CaZnH4 (space group Cmc21) by ML-r2SCAN meta-GGA (remark: without LO-TO splitting) → maximum zone-center phonon frequency (no LO-TO splitting) 1733 cm^-1
monoclinic Zn4Ti2Te2S3O9 (space group C2/c, no. 15) by ML-r2SCAN meta-GGA (remark: without LO-TO splitting) → maximum zone-center phonon frequency (no LO-TO splitting) 864 cm^-1
orthorhombic Ti5B6 (space group Cmmm, no. 65) by ML-r2SCAN meta-GGA (remark: without LO-TO splitting) → maximum zone-center phonon frequency (no LO-TO splitting) 834 cm^-1
tetragonal ZrMgLi2O4 (space group I-4m2, no. 119) by ML-r2SCAN meta-GGA (remark: without LO-TO splitting) → maximum zone-center phonon frequency (no LO-TO splitting) 634 cm^-1
monoclinic GeGaO3 (space group P2_1/c, no. 14) by ML-HSE06 hybrid DFT (remark: without LO-TO splitting) → maximum zone-center phonon frequency (no LO-TO splitting) 881 cm^-1
monoclinic NbRb3O4 (space group C2/m, no. 12) by ML-r2SCAN meta-GGA (remark: without LO-TO splitting) → maximum zone-center phonon frequency (no LO-TO splitting) 819 cm^-1
CuTe (space group P42/nmc) by ML-r2SCAN+rVV10 (remark: without LO-TO splitting) → maximum zone-center phonon frequency (no LO-TO splitting) 201 cm^-1
Zn2TeSe (space group Cm) by ML-r2SCANh (remark: without LO-TO splitting) → maximum zone-center phonon frequency (no LO-TO splitting) 211 cm^-1
tetragonal TaLi5O5 (space group I-42d, no. 122) by ML-r2SCAN meta-GGA (remark: without LO-TO splitting) → maximum zone-center phonon frequency (no LO-TO splitting) 831 cm^-1
monoclinic BP2 (space group P2_1/c, no. 14) by ML-r2SCAN meta-GGA (remark: without LO-TO splitting) → maximum zone-center phonon frequency (no LO-TO splitting) 810 cm^-1
rhombohedral ZnAg6F8 (space group R-3, no. 148) by ML-r2SCAN meta-GGA (remark: without LO-TO splitting) → maximum zone-center phonon frequency (no LO-TO splitting) 398 cm^-1
tetragonal ZnSrSbF (space group P4/nmm, no. 129) by ML-r2SCAN meta-GGA (remark: without LO-TO splitting) → maximum zone-center phonon frequency (no LO-TO splitting) 267 cm^-1
monoclinic CsVO5Se (space group P2_1, no. 4) by ML-r2SCAN meta-GGA (remark: without LO-TO splitting) → maximum zone-center phonon frequency (no LO-TO splitting) 975 cm^-1
tetragonal PdRb6H2 (space group I4/mmm, no. 139) by ML-r2SCAN meta-GGA (remark: without LO-TO splitting) → maximum zone-center phonon frequency (no LO-TO splitting) 649 cm^-1
cubic manganese bismuth selenide (space group Fd-3m, no. 227) by ML-r2SCAN+rVV10 (remark: without LO-TO splitting) → maximum zone-center phonon frequency (no LO-TO splitting) 204 cm^-1
cubic In6CdAs4Se4 (space group F-43m, no. 216) by ML-r2SCAN+rVV10 (remark: without LO-TO splitting) → maximum zone-center phonon frequency (no LO-TO splitting) 225 cm^-1
monoclinic Sc2FeMnO6 (space group Cm, no. 8) by ML-r2SCAN+U (remark: without LO-TO splitting) → maximum zone-center phonon frequency (no LO-TO splitting) 682 cm^-1
triclinic Cd3O6S (space group P-1, no. 2) by ML-r2SCAN meta-GGA (remark: without LO-TO splitting) → maximum zone-center phonon frequency (no LO-TO splitting) 1107 cm^-1
tetragonal Si27Ni6C (space group I4_1/a, no. 88) by ML-r2SCAN meta-GGA (remark: without LO-TO splitting) → maximum zone-center phonon frequency (no LO-TO splitting) 563 cm^-1
PtF4 (space group Fdd2) by ML-r2SCAN meta-GGA (remark: without LO-TO splitting) → maximum zone-center phonon frequency (no LO-TO splitting) 670 cm^-1
monoclinic CaBa2F8 (space group C2/m, no. 12) by ML-r2SCAN meta-GGA (remark: without LO-TO splitting) → maximum zone-center phonon frequency (no LO-TO splitting) 432 cm^-1
Mg2GeSe4 (space group I-4) by ML-r2SCAN+rVV10 (remark: without LO-TO splitting) → maximum zone-center phonon frequency (no LO-TO splitting) 310 cm^-1
ZrNbPd3Pt3 (space group Pmma) by ML-r2SCAN meta-GGA (remark: without LO-TO splitting) → maximum zone-center phonon frequency (no LO-TO splitting) 225 cm^-1
monoclinic Ca2CoO6H6 (space group P2_1/c, no. 14) by ML-r2SCAN+U (remark: without LO-TO splitting) → maximum zone-center phonon frequency (no LO-TO splitting) 3775 cm^-1